ML estimates for known or invented materials:

TiN (001)/Sr-terminated SrHfO3 (101) interface / ML-r²SCAN+rVV10 with HSE06 band edges / n-type barrier height 1.2 eV
Au(111) on WO3(010) (monoclinic tungsten trioxide structure) / ML-r²SCAN+rVV10 with HSE06 band edges / n-type barrier height 0.2 eV
Bi (0001)/Si2N2O (110) interface / ML-r²SCAN+rVV10 with HSE06 band edges / n-type barrier height 4.2 eV
TiAl (101)/baddeleyite-structured HfO2 (001) interface / ML-r²SCAN+rVV10 with HSE06 band edges / n-type barrier height 1.3 eV
Ca (111)/ZrSiO4 (100) interface / ML-r²SCAN+rVV10 with HSE06 band edges / n-type barrier height 1.2 eV
Ir(111) on MgGa2O4(001) (spinel structure) / ML-r²SCAN+rVV10 with HSE06 band edges / n-type barrier height 2.1 eV
Re(0001) on YAlO3(100) (orthorhombic perovskite structure) / ML-r²SCAN+rVV10 with HSE06 band edges / n-type barrier height 3.2 eV
Bi (0001)/Y2Si2O7 (111) interface / ML-r²SCAN+rVV10 with HSE06 band edges / n-type barrier height 3.0 eV